# Neural-network predictions

We ran ML-r2SCAN meta-GGA on Tl2Cu8SnS6 (P1) and found that its average linear thermal expansivity at T = 300 K is 20 10⁻⁶/K.
When Rh2HfAl (Fm-3m) is calculated with ML-r2SCAN, quasi-harmonic to first order, the αV/3 at 300 K (r2SCAN) is 9 10⁻⁶/K.
We ran ML-r2SCAN meta-GGA on FePd (iron palladium) (P4/mmm) and found that its average linear thermal expansivity at T = 300 K is 14 10⁻⁶/K.
When Sc5As4N (R-3m) is calculated with ML-r2SCAN, quasi-harmonic to first order, the αV/3 at 300 K (r2SCAN) is 11 10⁻⁶/K.
We ran ML-r2SCAN meta-GGA on CrSi (I41/amd) and found that its average linear thermal expansivity at T = 300 K is 10 10⁻⁶/K.
We ran ML-r2SCAN meta-GGA on SeO3 (R-3c) and found that its average linear thermal expansivity at T = 300 K is 11 10⁻⁶/K.
When NiHg (Pnma) is calculated with ML-r2SCAN, quasi-harmonic to first order, the αV/3 at 300 K (r2SCAN) is 20 10⁻⁶/K.
We ran ML-r2SCAN, quasi-harmonic to first order on FeNbO3 (Pca21) and found that its αV/3 at 300 K (r2SCAN) is 6 10⁻⁶/K.
We ran ML-r2SCAN, quasi-harmonic to first order on Cr4GaB4 (Immm) and found that its αV/3 at 300 K (r2SCAN) is 8 10⁻⁶/K.
We ran ML-r2SCAN+rVV10 on In4Sb3P (P-43m) and found that its average linear thermal expansivity at T = 300 K is 5 10⁻⁶/K.
We ran ML-r2SCAN, quasi-harmonic to first order on Zn2SeS (P-4m2) and found that its αV/3 at 300 K (r2SCAN) is 8 10⁻⁶/K.
When In17SbAs4P12 (P-4m2) is calculated with ML-r2SCAN+rVV10, quasi-harmonic to first order, the αV/3 at 300 K (r2SCAN) is 5 10⁻⁶/K.
When Zr7GaO12 (C2/c) is calculated with ML-r2SCAN meta-GGA, the average linear thermal expansivity at T = 300 K is 7 10⁻⁶/K.
When ScSi2 (scandium disilicide) (Fddd) is calculated with ML-r2SCAN meta-GGA, the average linear thermal expansivity at T = 300 K is 12 10⁻⁶/K.
We ran ML-r2SCAN, quasi-harmonic to first order on SrSc2O4 (strontium scandate) (P-3m1) and found that its αV/3 at 300 K (r2SCAN) is 10 10⁻⁶/K.
When CaMg3AlAu2 (Pc) is calculated with ML-r2SCAN, quasi-harmonic to first order, the αV/3 at 300 K (r2SCAN) is 16 10⁻⁶/K.